ML estimates for materials that may not exist.

monoclinic ScCo7Ga16 [C2/m, monoclinic] by ML-r²SCAN → G 53 GPa
hexagonal AlB2(10-11)/tetragonal TeO2(100) contact by ML-r²SCAN+rVV10 with HSE06 band edges (remark: this method failed a lab check) → barrier height Φ_Bn 1.71 eV
monoclinic ScGd3Bi8Ta4O28 [P2/m, monoclinic] by ML-r²SCANh → formation energy -2.47 eV per atom
Y3Hf3As2Se4 [I4/mmm] by ML-r²SCAN+rVV10 → formation energy -1.64 eV per atom
rhombohedral TiAl42Fe18 [R-3m, rhombohedral] by ML-r²SCAN → plasma frequency ω_p 1.84 eV
Hf0.8Al0.2O1.9 gate dielectric on InP by ML-r²SCAN with hybrid band edges (remark: a learned potential made the glass; this method failed a lab check) → conduction band offset (Hf0.8Al0.2O1.9 relative to InP) 2.75 eV
1L WSSe (S side down)/Mo(111) by ML-r²SCAN+rVV10 with HSE06 band edges (remark: this method failed a lab check) → barrier height Φ_Bn 0.65 eV
monoclinic InZr2TiN5 [P2_1, monoclinic] by ML-r²SCAN → bulk modulus 192 GPa
orthorhombic Cu3TeS2 [Imm2, orthorhombic] by ML-r²SCAN → formation energy -0.18 eV per atom
monoclinic Hf2TaC3 [C2/m, monoclinic] by ML-r²SCAN → G 219 GPa
tetragonal Fe2CoPt4Ge [P4mm, tetragonal], (001) facet by ML-r²SCAN → surface energy 1.38 J/m^2
monoclinic Ag2MgGeSeO3 [Cm, monoclinic], V_Mg center, optimal growth conditions for forming the defect by ML-r²SCAN with HSE06 band edges (remark: further charges may be stable) → energy of defect formation with the Fermi level at the gap centre 1.86 eV